Values estimated by a neural network

ML-r2SCAN meta-GGA run on CuOs4As12 in Im-3 finished: elastic shear modulus = 82 GPa